ML-r2SCAN+rVV10 predicts that SbSiSe [No. 2] has an estimated band gap of 0.80 eV.